According to ML-DFT (PBEsol), SnCa2Sb(1 3 1) (Cmcm) has a work function φ of 3.58 eV. According to ML-r2SCAN meta-GGA, a dilute Si dopant in W (Pm-3n) has a solution energy E_sol (elemental solute reference) of 0.19 eV.